Estimates, from a fitted model

# ML-estimated elastic modulus [GPa]; ML-estimated Debye θ [kelvins]; ML-estimated total thermal conductivity [W/(m K)]; ML-estimated volume per atom [Å³ per atom]; ML-estimated modulus of rigidity [GPa]
Mo₂FeO 230, 390, 12, 12.45, 85
Zr₂InBiIr₂ 160, 240, 3.7, 20.1, 61
Ta₀.₇₂W₀.₂₈C 500, 580, 33, 10.75, 212
Ru0.97Ni0.03 460, 540, 80, 13.56, 182
NbPt 330, 360, 46, 15.90, 126